{"formula": "PSe5V", "sg": "P4/n, No. 85", "case": "Co_{V} defect", "xc": "ML-r2SCAN+rVV10 with HSE06 band edges", "remark": "further charges may be stable", "transition level above valence band (0/-1) [eV]": 0.69}
{"formula": "Cr2Pt4Ru8Y5", "sg": "R3m, No. 160", "xc": "ML-r²SCAN", "plasma frequency [eV]": 2.43}
{"formula": "AlN4PSr2", "sg": "I-4, No. 82", "xc": "ML-HSE06", "estimated band gap [eV]": 4.40}
{"formula": "Ni2P on AlGaN2(000-1)", "xc": "ML-r2SCAN with HSE06 band edges", "remark": "this method failed a lab check", "electron barrier [eV]": 1.68}
{"formula": "CoSnTa", "sg": "Fmmm, No. 69", "xc": "ML-r²SCAN", "plasma frequency [eV]": 2.06}
{"formula": "AlCuTe4Zn2", "sg": "I-42m, No. 121", "case": "Cr_{Zn} defect", "xc": "ML-r2SCAN+rVV10 with HSE06 band edges", "remark": "further charges may be stable", "transition level above valence band (0/-1) [eV]": 1.25}
{"formula": "PbI2 monolayer/Ag(110) interface", "xc": "ML-r2SCAN+rVV10 with HSE06 band edges", "remark": "this method failed a lab check", "electron barrier [eV]": -0.26}
{"formula": "Y8Nb3Ga10Co2Si5", "sg": "P-4m2", "case": "neutral Y vacancy, Y-rich", "xc": "ML-r²SCAN", "formation energy [eV]": 3.51}
{"formula": "In0.0625Ga0.9375As0.9375P0.0625/AlAsSb (Sb fraction 0.125) interface, (001) orientation, at the in-plane lattice constant of In0.25Ga0.75As", "xc": "ML-HSE06 + SOC", "remark": "this method failed a lab check", "hole barrier from the first layer into the second [eV]": 0.39}
{"formula": "KMgP", "sg": "P6_3/mmc, No. 194", "case": "(0001) surface plane", "xc": "ML-r²SCAN", "surface energy [J/m2]": 0.45}
{"formula": "a-Mg0.56Zr0.44O1.44", "xc": "ML-r2SCAN+rVV10", "remark": "a learned potential made the glass", "formation energy [eV/atom]": -3.30}
{"formula": "C10H16N6O6", "sg": "P1", "case": "at 300 K", "xc": "ML-r²SCAN", "isotopically pure lattice thermal conductivity [W/(m K)]": 1.85}
{"formula": "Pm-3m VTc(110)/C2/m As2Te3(201) interface, lattice match 2", "xc": "ML-r2SCAN+rVV10 with HSE06 band edges", "remark": "this method failed a lab check", "electron barrier [eV]": 0.22}
{"formula": "In2Mg2Rh", "sg": "Ibam, No. 72", "xc": "ML-r²SCAN", "bulk modulus [GPa]": 67}
{"formula": "In0.75Al0.125Ga0.125As/In0.125Al0.875As0.625P0.375 interface, (001) orientation, at the in-plane lattice constant of In0.8125Ga0.1875P", "xc": "ML-HSE06 + SOC", "remark": "this method failed a lab check", "electron barrier from the first layer into the second [eV]": 0.50}
{"formula": "CuPd5", "sg": "Cmmm, No. 65", "xc": "ML-r²SCAN", "bulk modulus [GPa]": 179}
{"formula": "amorphous Nb73Ta16Ti11 oxide", "xc": "ML-r²SCAN", "remark": "a learned potential made the glass", "static dielectric constant": 24.0}
{"formula": "La2Te3", "sg": "Pnma, No. 62", "case": "(001) surface plane", "xc": "ML-r²SCAN", "ionization potential [eV]": 4.87}
{"formula": "Au3Pt13Zr4", "sg": "Pmm2, No. 25", "xc": "ML-r²SCAN", "estimated band gap [eV]": 0.00}
{"formula": "BaCaCrF7", "sg": "P2/c, No. 13", "xc": "ML-r2SCAN+U", "formation energy [eV/atom]": -3.78}
{"formula": "BaY", "sg": "Pmma, No. 51", "xc": "ML-r²SCAN", "formation energy [eV/atom]": 0.10}
{"formula": "Fm-3m Co(110)/P-4m2 InGaSb2(100) [zincblende (110)] interface", "xc": "ML-r2SCAN+rVV10 with HSE06 band edges", "remark": "this method failed a lab check", "electron barrier [eV]": -0.05}
{"formula": "Ir2Sn3", "sg": "P-3m1, No. 164", "case": "(02-21) surface plane", "xc": "ML-r²SCAN", "surface energy [J/m2]": 0.81}
{"formula": "BiNSnSr2", "sg": "P4/mmm, No. 123", "case": "(001) surface plane", "xc": "ML-r2SCAN+rVV10", "surface energy [J/m2]": 0.67}
{"formula": "RbKC2", "sg": "Pnma", "case": "Ba on Rb's site, in the growth that favours it most", "xc": "ML-r2SCAN with HSE06 band edges", "remark": "further charges may be stable", "formation energy with Fermi level in mid gap [eV]": -0.16}
{"formula": "film of R-3m Bi4Se3(0001) on Pm-3m Ti3AlC(100)", "xc": "ML-r2SCAN+rVV10", "remark": "this method failed a lab check", "work of separation [J/m²]": 1.93}
{"formula": "InGaAs (In fraction 0.875)/In0.5625Al0.4375As0.875Sb0.125 interface, (110) orientation, at the in-plane lattice constant of GaAs", "xc": "ML-HSE06 + SOC", "remark": "this method failed a lab check", "electron barrier from the first layer into the second [eV]": 0.44}
{"formula": "Hf2Lu2O7", "sg": "P-1, No. 2", "case": "(011) surface plane, from the bulk band edges", "xc": "ML-HSE06", "ionization potential [eV]": 7.52}
{"formula": "YSiTe3", "sg": "R-3", "case": "(01-12) surface", "xc": "ML-r²SCAN", "ionization potential [eV]": 5.56}
{"formula": "AgGa3P2Se2", "sg": "P-4m2, No. 115", "case": "Hf_{Ag} defect, growth conditions most conducive to defect formation", "xc": "ML-r2SCAN+rVV10 with HSE06 band edges", "remark": "further charges may be stable", "formation energy with Fermi level in mid gap [eV]": 2.49}
{"formula": "Ni3Al/ZrO2, with 2 O/nm² at the interface", "xc": "ML-r²SCAN", "remark": "a learned potential made the glass", "unrelaxed work of separation [J/m²]": 2.75}
{"formula": "monolayer SnSe2 on PdTe2", "xc": "ML-r2SCAN+rVV10 with HSE06 band edges", "remark": "this method failed a lab check", "electron barrier [eV]": 0.17}